Formula & Space group & Method & Fraction of daylight transmitted by a 10-nm-thick film [%] \\
\hline
HfGa$_2$ & Pnma & ML-r2SCAN meta-GGA & 18.2 \\
MgAl2CoPt12Rh12 & P4/mmm & ML-r2SCAN meta-GGA & 15.9 \\